| Crystal | Symmetry | System | Functional | Remark | Result |
|---|---|---|---|---|---|
| Fm-3m TaN(100) on F-43m BP(110) | - | - | ML-r²SCAN+rVV10 | this method failed a lab check | work of separation 2.15 J/m^2 |
| PdAu3 | Pm-3m | (111) surface | ML-r²SCAN | - | vacuum work function 5.20 eV |
| In0.5Al0.0625Ga0.4375As/InxAl1−xAs (x = 0.5625) heterostructure, pseudomorphic on InP(001) | - | - | ML-HSE06 + spin-orbit coupling | this method failed a lab check | valence band offset of the first layer with respect to the second layer 0.20 eV |
| Nb3Pt–indium phosphide (100) interface | - | - | ML-r²SCAN | - | interfacial energy γ 0.17 J/m^2 |
| Sr | P6_3/mmc | dilute Nb dopant | ML-r²SCAN | - | solution energy relative to the elemental solute 1.87 eV |
| a-(SiO2)0.788(Sc2O3)0.164(La2O3)0.048 | - | - | an ML model of a learned potential | - | ρ 2.93 g/cm³ |
| a-SiO2/a-HfO2 heterostructure with a ternary oxide interlayer of 75 cation% Zr and 25 cation% Nd | - | - | ML-r²SCAN | a learned potential made the glass; this method failed a lab check; the HfO2 is largely crystalline | Vt shift -0.225 V |
| HfZrTi6S16 | P6_3mc | - | ML-HSE06 | - | predicted energy band gap 0.93 eV |
| CaTeS3 bilayer | - | - | ML-r²SCAN+rVV10 | this method failed a lab check | work of separation 0.292 J/m^2 |
| Na2Mg2SeO6 (13-1) surface | C2/m | from the bulk band edges | ML-r²SCAN | - | ionization potential (IP) 5.90 eV |
| RhSi3 (100) surface | Cmce | - | ML-r²SCAN | - | surface energy 1.18 J/m^2 |
| Li2VO2(PO4) | P-1 | P and V on each other's sites, charge: 0 | ML-r²SCAN | - | close anti-site pair energy 1.68 eV |